Calculated results with some random noise added

| crystal | symmetry | system | functional | remark | result |
|---|---|---|---|---|---|
| α-alumina | R-3c | C_Al–Mg_Al center | approximate HSE06 hybrid DFT | C_Al–Mg_Al(-5) has rearranged away from the named sites; the host may rearrange around C_Al–Mg_Al(-5); some electrons of C_Al–Mg_Al(-5) may be the host's own; C_Al–Mg_Al(-5) may not be converged; C_Al–Mg_Al(-6) can rearrange into a lower defect; C_Al–Mg_Al(-6) has rearranged away from the named sites; the host may rearrange around C_Al–Mg_Al(-6); some electrons of C_Al–Mg_Al(-6) may be the host's own; C_Al–Mg_Al(-6) may not be converged | E(6-/5-) - E_VBM 7.62 eV |
| baddeleyite-type hafnium oxide | - | S_O–H_i center | approximate HSE06 hybrid DFT | a level of S_O–H_i may be missing | E(1+/3+) - E_VBM 1.98 eV |
| beta-Ga2O3 | C2/m | Fe on Ga's site next to S on O's site | approximate HSE06 hybrid DFT | Fe_Ga–S_O(+5) may not be converged; Fe_Ga–S_O(+4) may not be converged; the host may rearrange around Fe_Ga–S_O(+5) | E(4+/5+) - E_VBM 0.59 eV |
| silicon | - | Zn_Si–O_i center | approximate HSE06 hybrid DFT | - | E(1-/0) - E_VBM 1.12 eV |